Predictions of a model fitted to DFT for known or invented materials:

Within ML-RPBE, the (110) facet of Rh₂MnSb (space group Fm3̄m) is found to have a DFT-RPBE adsorption energy E_ads of H of -0.45 eV.